Calculated results with some random noise added

Calculations on a nearest-neighbor V(O)–Hf(Al) pair in theta-Al2O3 (C2/m, No. 12) with approximate HSE06 (remark: Hf_Al–v_O(+3) has rearranged away from the named sites) yield a complex binding energy (Hf(Al)^{+} + V(O)^{2+} ⇌ (Hf(Al)–V(O))^{3+}, energy cost of separating the pair) of -0.94 eV.
With approximate HSE06, we obtain for a nearest-neighbor Cu(i)–Hf(Si) pair in alpha-quartz SiO2 (P3221, No. 154) a complex binding energy (Hf(Si)^{0} + Cu(i)^{+} ⇌ (Hf(Si)–Cu(i))^{+}, energy cost of separating the pair) of 0.3 eV.
Calculations on C on O's site next to Y on Hf's site in HfZrO4 (Pc) (an ordered alloy) with approximate HSE06 yield a complex binding energy (C(O)^{2+} + Y(Hf)^{-} ⇌ (C(O)–Y(Hf))^{+}, energy cost of separating the pair) of 0.81 eV.
Calculations on a nearest-neighbor Sc(Al)–Ca(Al) pair in AlN with approximate HSE06 yield a complex binding energy (Ca(Al)^{0} + Sc(Al)^{0} ⇌ (Ca(Al)–Sc(Al))^{0}, energy cost of separating the pair) of -0.05 eV.
With approximate HSE06, we obtain for a nearest-neighbor V(O)–Ti(Hf) pair in baddeleyite-type HfO2 a complex binding energy (Ti(Hf)^{-} + V(O)^{0} ⇌ (Ti(Hf)–V(O))^{-}, energy cost of separating the pair) of -0.01 eV.
With approximate HSE06, we obtain for B on Ga's site next to a vacancy of Ga in wurtzite GaN (P63mc) (remark: B_Ga–v_Ga(+2) can rearrange into a lower defect; the host may rearrange around B_Ga–v_Ga(+2); B_Ga–v_Ga can rearrange into a lower defect) a complex binding energy (p-type limit, EF = Ev, energy cost of separating the pair) of 0.64 eV.
With approximate HSE06, we obtain for a nearest-neighbor O(i)–F(i) pair in 4H-SiC (P63mc, No. 186) a complex binding energy (F(i)^{+} + O(i)^{0} ⇌ (F(i)–O(i))^{+}, energy cost of separating the pair) of 1.54 eV.
With approximate HSE06, we obtain for Cu on Zn's site next to S on O's site in wurtzite ZnO (P63mc) (remark: Cu_Zn–S_O can rearrange into a lower defect) a complex binding energy (neutral defects, energy cost of separating the pair) of 0.5 eV.
With approximate HSE06, we obtain for interstitial H next to interstitial O in bixbyite In2O3 (Ia-3) a complex binding energy (Fermi level at the host's own trapped hole's level, energy cost of separating the pair) of -1.27 eV.
Calculations on a nearest-neighbor V(O)–Al(Zr) pair in baddeleyite (ZrO2) with approximate HSE06 yield a complex binding energy (Al(Zr)^{-} + V(O)^{+} ⇌ (Al(Zr)–V(O))^{0}, energy cost of separating the pair) of 0.89 eV.
Calculations on a nearest-neighbor Si(Hf)–P(Si) pair in HfSiO4 (I41/amd, No. 141) with approximate HSE06 yield a complex binding energy (P(Si)^{+} + Si(Hf)^{-} ⇌ (P(Si)–Si(Hf))^{0}, energy cost of separating the pair) of 0.68 eV.
Calculations on Sn on In's site next to interstitial F in InGaZnO4 (P2/m) (an ordered alloy) with approximate HSE06 (remark: Sn_In–F_i(+2) can rearrange into a lower defect; Sn_In–F_i can rearrange into a lower defect; F_i(+1) can rearrange into a lower defect; F_i can rearrange into a lower defect) yield a complex binding energy (Sn(In)^{+} + F(i)^{+} ⇌ (Sn(In)–F(i))^{2+}, energy cost of separating the pair) of -0.43 eV.
Calculations on a nearest-neighbor H(i)–N(As) pair in GaAs with approximate HSE06 (remark: the host may rearrange around N_As–H_i(-1)) yield a complex binding energy (N(As)^{0} + H(i)^{-} ⇌ (N(As)–H(i))^{-}, energy cost of separating the pair) of 1.16 eV.
With approximate HSE06, we obtain for a nearest-neighbor V(O)–Zr(La) pair in hexagonal La2O3 a complex binding energy (Zr(La)^{+} + V(O)^{0} ⇌ (Zr(La)–V(O))^{+}, energy cost of separating the pair) of -0.14 eV.
Calculations on a nearest-neighbor Si(N)–P(Si) pair in beta-Si3N4 with approximate HSE06 (remark: P_Si–Si_N(-2) can rearrange into a lower defect; P_Si–Si_N can rearrange into a lower defect) yield a complex binding energy (P(Si)^{-} + Si(N)^{-} ⇌ (P(Si)–Si(N))^{2-}, energy cost of separating the pair) of 3.83 eV.
Calculations on a nearest-neighbor Si(Ge)–As(Ge) pair in Ge with approximate HSE06 yield a complex binding energy (As(Ge)^{+} + Si(Ge)^{0} ⇌ (As(Ge)–Si(Ge))^{+}, energy cost of separating the pair) of -0.14 eV.